crystal	functional	specific interfacial energy [J/m²]
NbCrN/ZnO(0001)	ML-r2SCAN	-2.59
Ta5Si3 on O-terminated diamond(111)	ML-r2SCAN	-3.74
Rh3Se8/AlP(001)	ML-r2SCAN	0.66
NiAl/ZnTe(110)	ML-r2SCAN	1.39
NbO on Si(110)	ML-r2SCAN	-0.30
RhGe/AlAs(110)	ML-r2SCAN	0.92
TiS on 3C-SiC(110)	ML-r2SCAN	2.39
NbNi3/Ga2AsSb(001)	ML-r2SCAN	0.79
Pd5B2 on Cd2SeTe(001)	ML-r2SCAN	0.68
TaIr on diamond(110)	ML-r2SCAN	4.11
La5Si3/N-terminated diamond(111)	ML-r2SCAN	3.65
YAg/AlN(0001)	ML-r2SCAN	1.18
ScB2/BP(001)	ML-r2SCAN	1.76
YPd3/AlGaAs2(110)	ML-r2SCAN	0.32
MoP/AlAs(001)	ML-r2SCAN	1.51
Sr5Si3 on InP(110)	ML-r2SCAN	-0.72
Ni4B3/AlGaAs2(001)	ML-r2SCAN	1.32
YSn3/SiGe(100)	ML-r2SCAN	0.35
AuGa on Ga2AsP(001)	ML-r2SCAN	0.79
WSi2/Ga2AsP(110)	ML-r2SCAN	1.88
VCo2Ga/SiGe(100)	ML-r2SCAN	1.38
ScNi2/diamond(100)	ML-r2SCAN	3.31
NbB/GaN(000-1)	ML-r2SCAN	1.57
V3Sn/InGaP2(110)	ML-r2SCAN	0.26